In place of calculations or measurements, all entries below give a machine-learned model's estimate of what the named method would yield. Some random noise has been added.

The entry for a layer of W(110) on a substrate of Nb2C(0001) (anti-CdI2 structure) with 1.1e15 C atoms per square centimetre sandwiched between them (remark: not checked against measurements) records the ML-r2SCAN work of separation as 5.3 J/m2.
System: Cu(111) on LaGaO3(100) (orthorhombic perovskite structure) with 4.7 Mg atoms per square nanometre trapped beneath the film (remark: not checked against measurements); functional: ML-r2SCAN; relaxed work of separation (cost per unit area of detaching the film, with the impurity on the more favourable face): 1.33 J/m².
For reference, the ML-r2SCAN+rVV10 impurity-modified work of separation for RuAl(110) in contact with LaScO3(001) (orthorhombic perovskite structure) across an interface containing Cl at 0.62 monolayer coverage (remark: this method failed a lab check: a work of adhesion's change between two substrates) is about 0.9 J/m².
Result for rock salt-type HfN(110) covered first with Mg impurities at 2.8e14 cm⁻² and then with Au(111) (remark: this method has passed no lab check, and failed one on pairs that react), ML-r2SCAN+rVV10 level, relaxed work of separation (cost per unit area of detaching the film, with the impurity on the more favourable face): about 3.13 J/m².
